Surrogate-model predictions

Within estimated r²SCAN+rVV10, P63/mmc Ta4AlC3(0001) on R-3m Ba3Nb2O8(01-15) (remark: this method failed a lab check: work of separation) is found to have a work of separation of 1.62 J/m². the Au(111)/Sc-ended ScB2(11−21) interface was studied in estimated r²SCAN+rVV10 (remark: this method has passed no lab check, and failed one on pairs that react), where its work of separation equals 2.71 J/m². Within estimated r²SCAN+rVV10, Hf(10-10) deposited on MoC(11-20) is found to have a work of separation of 5.7 J/m². Nb3B2(111) deposited on MoC(10-10) was studied in estimated r²SCAN+rVV10, where its work of separation equals 5.11 J/m². the Sn(100)/TaSi2(0001) interface was studied in estimated r²SCAN+rVV10 (remark: this method has passed no lab check, and failed one on pairs that react), where its work of separation equals 1.84 J/m². the CuPd(110)/WB(112) interface was studied in estimated r²SCAN+rVV10 (remark: this method has passed no lab check, and failed one on pairs that react), where its work of separation equals 3.83 J/m². B6O(10-11) deposited on RbTbSe2(10-14) was studied in estimated r²SCAN+rVV10, where its work of separation equals 1.29 J/m². Within estimated r²SCAN+rVV10, Fe(100) deposited on Ta3B2(100) is found to have a work of separation of 4.79 J/m².